Estimates from a network trained on simulations (not calculations)

We ran ML-DFT-r2SCAN on Li in Mo at 550 K and found that its GB segregation free energy is -0.58 eV.